# Learned estimates of DFT results

ML-r2SCAN with HSE06's shift predicts that Zr–Si–O glass (25.3 at.% Zr, 8 at.% Si and 66.7 at.% O) (remark: a learned potential made the glass; this method failed a lab check) has an estimated Tauc gap of 5.27 eV.
an ML model of a dielectric-dependent hybrid+SOC predicts that the PbGe0.75Ti0.25O3/Sr0.5Ca0.5Sn0.25Ti0.75O3 heterojunction, coherently strained to (001)-oriented CaTiO3 (remark: this method failed a lab check) has an E_v(PbTi0.25Ge0.75O3) - E_v(Sr0.5Ca0.5Sn0.25Ti0.75O3) of 1.16 eV.